Estimates, from a fitted model

# ML-estimated elastic constant C13 [GPa]; ML-estimated θ_D [K]; ML-estimated atomic volume Ω [Å³]
Er0.92Dy0.08: 24.2 185 31
zirconium tin selenide Zr2SnSe6 (space group P-3m1, No. 164): 11.1 203 26
WS3 (tungsten(VI) sulfide): 12.1 212 21
KAs3: 9.8 175 30
CuClF: 20.0 241 16.5
intermetallic Zr0.98Sc0.02: 65 281 23
Ca3MgSb2O9: 80 553 12.0
rhenium sodium magnesium antimonide Re0.05Na0.95MgSb (space group P4/nmm, No. 129): 16.1 240 28
niobium rhenium silicide NbRe3Si3: 170 371 14.3
F2: 2.73 157 15.2
intermetallic TiYCo3: 84 354 14.7
potassium nickel bromide KNiBr3 (space group P63/mmc, No. 194): 9.3 157 28
Dy2ErBrO4 (space group P4/mmm, No. 123): 48.8 307 16.6
intermetallic Zn0.8Ag0.2: 72 273 15.2
intermetallic SrCe2: 12.1 134 43
K7TbCdBr12: 9.2 150 34
Si2Ir: 172 307 15.0
chromium carbide CrC2: 106 746 8.3
ZnSiF6: 27.1 415 11.4
SrH2O2 (space group P-3m1, No. 164): 10.0 335 12.0
V5Pb3: 48.9 242 17.7
NaSr2LaHf0.36Ti3.64O12: 98 526 12.1
Be2SiSe4: 39.6 331 20
intermetallic Co0.03Ru0.97: 169 541 13.6